Estimated by a model fitted to DFT

Fd-3m ZrW2(111) on P42/mnm TiO2(101); ML-r2SCAN+rVV10 (remark: this method failed a lab check: work of separation); work per unit area to separate the interface into two free surfaces: 3.33 J/m^2
tetragonal TaAs (103)/tetragonal Fe2B (101) junction; ML-r2SCAN+rVV10; work per unit area to separate the interface into two free surfaces: 2.54 J/m^2
hexagonal Zn (0001)/α-Co2Si (100) junction; ML-r2SCAN+rVV10; work per unit area to separate the interface into two free surfaces: 3.21 J/m^2
tetragonal CdSnP2 (100)/tetragonal AgLaOS (001) junction; ML-r2SCAN+rVV10; work per unit area to separate the interface into two free surfaces: 0.97 J/m^2
R-3m SrSn2As2(0001) on P-3m1 SrZn2P2(0001); ML-r2SCAN+rVV10 (remark: this method failed a lab check: work of separation); work per unit area to separate the interface into two free surfaces: 0.79 J/m^2
tetragonal Sn (101)/cubic V3Ge (111) junction; ML-r2SCAN+rVV10; work per unit area to separate the interface into two free surfaces: 3 J/m^2
I4/mmm WSi2(110) on Pm-3m TiRe(110); ML-r2SCAN+rVV10; work per unit area to separate the interface into two free surfaces: 5.31 J/m^2
tetragonal Mo2N (001)/α-NaFeO2-type KBiS2 (10-14) junction; ML-r2SCAN+rVV10 (remark: this method failed a lab check: work of separation); work per unit area to separate the interface into two free surfaces: 1.66 J/m^2
B2 PrCd (100)/orthorhombic Ru5Si3 (010) junction; ML-r2SCAN+rVV10; work per unit area to separate the interface into two free surfaces: 3.81 J/m^2
hexagonal ScB2 (11-20)/body-centered cubic V (100) junction; ML-r2SCAN+rVV10; work per unit area to separate the interface into two free surfaces: 4.49 J/m^2
C2/m TaTe2(20-1) on Im-3m K(110); ML-r2SCAN+rVV10; work per unit area to separate the interface into two free surfaces: 0.94 J/m^2
hexagonal MoN (11-20)/trigonal Sc2C (0001) junction; ML-r2SCAN+rVV10; work per unit area to separate the interface into two free surfaces: 3.66 J/m^2
Ir (111)/SnO2-ended BaSnO3 (001) interface; ML-r2SCAN+rVV10 (remark: this method failed a lab check: a work of adhesion's change between two substrates); reversible work per unit area to separate the interface into two free surfaces: 2.11 J/m^2
hexagonal Ru (10-11)/cubic RuGe (110) junction; ML-r2SCAN+rVV10 (remark: this method failed a lab check: work of separation); work per unit area to separate the interface into two free surfaces: 4.13 J/m^2
orthorhombic YGe (010)/cubic AuZn (111) junction; ML-r2SCAN+rVV10; work per unit area to separate the interface into two free surfaces: 2.39 J/m^2
trigonal PtSe2 (0001)/cubic YNiBi (100) junction; ML-r2SCAN+rVV10 (remark: this method failed a lab check: work of separation); work per unit area to separate the interface into two free surfaces: 1.1 J/m^2
La (111)/4H-type SiC (11−20) interface; ML-r2SCAN+rVV10 (remark: this method failed its lab check); reversible work per unit area to separate the interface into two free surfaces: 2.93 J/m^2
Cmcm TiSi2(021) on Fm-3m Co(111); ML-r2SCAN+rVV10; work per unit area to separate the interface into two free surfaces: 3.68 J/m^2
tetragonal Cu2CdGeSe4 (001)/layered hexagonal MgMoN2 (10-12) junction; ML-r2SCAN+rVV10; work per unit area to separate the interface into two free surfaces: 0.57 J/m^2
trigonal BaZnO2 (10-12)/3R-CuCrO2 (01-12) junction; ML-r2SCAN+rVV10; work per unit area to separate the interface into two free surfaces: 1.54 J/m^2
hexagonal Pr (0001)/cubic Si (100) junction; ML-r2SCAN+rVV10 (remark: this method failed a lab check: work of separation); work per unit area to separate the interface into two free surfaces: 2.78 J/m^2
cubic HfW2 (100)/tetragonal HgI2 (001) junction; ML-r2SCAN+rVV10 (remark: this method failed a lab check: work of separation); work per unit area to separate the interface into two free surfaces: 2.24 J/m^2
Cmcm TaB(001) on P6/mmm CoSn(0001); ML-r2SCAN+rVV10; work per unit area to separate the interface into two free surfaces: 4.71 J/m^2
face-centered cubic Pt (100)/rhombohedral Ba3As2O8 (01-15) junction; ML-r2SCAN+rVV10 (remark: this method failed a lab check: work of separation); work per unit area to separate the interface into two free surfaces: 1.05 J/m^2